Estimated by a model fitted to DFT

Pm-3m TiTc(111) on P63/mmc Na3As(10-10) by ML-predicted r²SCAN+rVV10 (remark: this method failed a lab check: work of separation) → work of interfacial separation 1.2 J m⁻²
cubic YIr2(110) covered by cubic TbZn(110) by ML-predicted r²SCAN+rVV10 → work of interfacial separation 3.7 J m⁻²
hexagonal BeO(0001)B covered by monoclinic ZnSiO3(100) by ML-predicted r²SCAN+rVV10 → work of interfacial separation 2.09 J m⁻²
tetragonal NbPd3(001) covered by hexagonal SrPd5(10-10) by ML-predicted r²SCAN+rVV10 → work of interfacial separation 4.52 J m⁻²
cubic HoRh(100) covered by tetragonal Hf3Si2(100) by ML-predicted r²SCAN+rVV10 → work of interfacial separation 4.6 J m⁻²
cubic RbGeI3(110) covered by cubic Mg2GeO4(110) by ML-predicted r²SCAN+rVV10 → work of interfacial separation 0.89 J m⁻²
Fm-3m Th(111) on P6422 TaSi2(0001) by ML-predicted r²SCAN+rVV10 → work of interfacial separation 3.24 J m⁻²
Co(0001) bonded to RhSi(001) by ML-predicted r²SCAN+rVV10 (remark: this method has passed no lab check, and failed one on pairs that react) → work of separation (WoS) 3.45 J m⁻²
cubic Nb3Al2C(100) covered by cubic NiAl(110) by ML-predicted r²SCAN+rVV10 → work of interfacial separation 3.41 J m⁻²
R-3 La4Ti3O12(01-12) on P212121 BaGeO3(001) by ML-predicted r²SCAN+rVV10 → work of interfacial separation 1.12 J m⁻²
orthorhombic LaBO3(100) covered by orthorhombic Bi2GeO5(110) by ML-predicted r²SCAN+rVV10 → work of interfacial separation 1.04 J m⁻²
cubic Ir2P(111) covered by cubic ZrC(100) by ML-predicted r²SCAN+rVV10 → work of interfacial separation 3.48 J m⁻²
tetragonal Sn(101) covered by hexagonal Mg(0001) by ML-predicted r²SCAN+rVV10 → work of interfacial separation 1.21 J m⁻²
cubic Cs2PtCl6(100) covered by cubic ScNi2(110) by ML-predicted r²SCAN+rVV10 (remark: this method failed a lab check: work of separation) → work of interfacial separation 0.58 J m⁻²
cubic PtIn2(111) covered by orthorhombic Fe3C(010) by ML-predicted r²SCAN+rVV10 → work of interfacial separation 2.62 J m⁻²
Li(110) bonded to ZrSi(111) by ML-predicted r²SCAN+rVV10 (remark: this method has passed no lab check, and failed one on pairs that react) → work of separation (WoS) 1.89 J m⁻²
SiO2(110) [I-42d] covered by orthorhombic Ni2Si(001) by ML-predicted r²SCAN+rVV10 (remark: this method failed a lab check: work of separation) → work of interfacial separation 1.79 J m⁻²
rhombohedral SrCN2(01-12) covered by orthorhombic RuB2(100) by ML-predicted r²SCAN+rVV10 (remark: this method failed a lab check: work of separation) → work of interfacial separation 1.06 J m⁻²
tetragonal HfO2(100) covered by cubic BN(100) by ML-predicted r²SCAN+rVV10 → work of interfacial separation 3.77 J m⁻²
Co(0001) bonded to CaWO4(112) by ML-predicted r²SCAN+rVV10 (remark: this method failed a lab check: a work of adhesion's change between two substrates) → work of separation (WoS) 0.83 J m⁻²
cubic Si(110) covered by cubic Ac(111) by ML-predicted r²SCAN+rVV10 (remark: this method failed a lab check: work of separation) → work of interfacial separation 2.73 J m⁻²
cubic LiZnN(110) covered by orthorhombic TaB(010) by ML-predicted r²SCAN+rVV10 (remark: this method failed a lab check: work of separation) → work of interfacial separation 3.86 J m⁻²
tetragonal Ni3P(100) covered by cubic TaN(100) by ML-predicted r²SCAN+rVV10 → work of interfacial separation 3.32 J m⁻²
Imma BaAg2(011) on P63/mmc MoTe2(0001) by ML-predicted r²SCAN+rVV10 (remark: this method failed a lab check: work of separation) → work of interfacial separation 0.69 J m⁻²